# Properties predicted by machine learning for known or invented materials (not calculations)

Calculations on Ca3TaPt2 (space group Fd-3m) with ML-r²SCAN yield a VLT (10 nm film) of 30.8 %.

Calculations on TiTc2 (space group P6_3/mmc) with ML-r²SCAN yield a minimum Drude plasma frequency over polarization directions of 3.76 eV.